The (031) facet of Br2 I2 V1 [Immm] was studied in ML-r2SCAN+rVV10, where its surface energy equals 0.15 J/m². Within ML-r2SCAN with HSE06 band edges, Sc5Pb3/GaN (000-1) (remark: this method failed a lab check) is found to have an electron barrier of 0.28 eV. Within ML-HSE06 + SOC, the AlxGa1−xSb (x = 0.5)/GaAs1−xSbx (x = 0.4375) heterojunction (substrate: InP(001)) (remark: this method failed a lab check) is found to have an electron barrier from the first layer into the second of -0.46 eV. MoSi2 (001) (I4/mmm) on Al2O3 (01-12) (R-3c) was studied in ML-r2SCAN+rVV10 (remark: this method failed a lab check), where its work of separation equals 1.46 J/m². Cs1 Na2 Ru2 Ti1 Zr1 [Ima2] was studied in ML-DFT (r2SCAN), where its estimated band gap equals 0.00 eV. Within ML-hybrid DFT (HSE06), La2 Se3 Sr1 [Immm] is found to have an estimated band gap of 0.00 eV. Within ML-DFT (r2SCAN), Cu2 Pd3 Pt1 S9 Si1 Tl2 [P-1] is found to have a mean electron mass of 0.78 electron masses. Within ML-HSE06 with spin-orbit coupling where it matters, averaged at 300 K, Ba4 Ca4 S1 Se7 [Immm] (carriers: both) is found to have a mean hole mass in HSE06 of 0.78 mₑ. In4 Si3 Sn1 Sr2 [Cmcm] was studied in ML-DFT (r2SCAN), where its shear modulus equals 18.3 GPa. the SrCuAs (0001) (P63/mmc)/Si (110) (Fd-3m) interface, coincidence cell 3 was studied in ML-r2SCAN+rVV10 with HSE06 band edges, where its valence offset (film less substrate) equals 0.56 eV. Within an ML model of the study of a defect (r2SCAN, against HSE06's band edges), the H_{i} defect in Ag3 Se1 Ta1 Te3 [Cmc21] (remark: further charges may be stable) is found to have a defect's formation energy in mid-gap, under the growth that favours it of 1.73 eV. Be4 Fe3 Mo1 O12 [P-1] was studied in ML-r2SCAN+U, where its hole mass equals 3.8 m_e. Within ML-r2SCAN+rVV10, ZnO (0001)A (P63mc) on ZrSe3 (001) (P21/m) (remark: this method failed a lab check) is found to have a work of separation of 0.74 J/m². I4/mmm NbPd3(101) on Pnma TlAgTe(100) was studied in ML-r2SCAN+rVV10 with HSE06 band edges (remark: this method failed a lab check), where its electron barrier equals 0.17 eV. Au2 C1 La6 N1 [P21/c] was studied in ML-DFT (r2SCAN), where its estimated band gap equals 0.00 eV. Within ML-DFT (r2SCAN), the (100) facet of As2 Ni1 P3 [Imm2] is found to have a work function of 5.03 eV. Within ML-r2SCAN+rVV10, Sc2HfSnO6 [P-31c] is found to have an energy of formation of -3.24 eV per atom. Within ML-DFT (r2SCAN), a dilute Mn solute in W [Im-3m] is found to have a heat of solution from its element of 0.63 eV. Within ML-r2SCAN+rVV10 with HSE06 band edges, La2Hf2O7 (110) (Fd-3m) with a FePt (001) (P4/mmm) overlayer (remark: this method failed a lab check) is found to have an electron barrier of 1.89 eV. Within ML-DFT (r2SCAN), Cu1 Ge2 Pd1 Sr1 [I-4m2] is found to have a plasma frequency of 5.41 eV. Within ML-r2SCAN with HSE06 band edges, MgRh/Si (100) (remark: this method failed a lab check) is found to have an electron barrier of 0.53 eV. amorphous Y0.88B0.12 (mass density 2.456 g cm⁻³) was studied in ML-r2SCAN+rVV10 (remark: a learned potential made the glass), where its Young's modulus equals 52.2 GPa. V2MoO8 (010) (Cmm2) on Mg2Si (111) (Fm-3m) was studied in ML-r2SCAN+rVV10 (remark: this method failed a lab check), where its work of separation equals 2.02 J/m². Within ML-r2SCAN+rVV10, In (101) on top of LaOBr (001) (remark: this method failed a lab check) is found to have a work of separation of 0.26 J/m².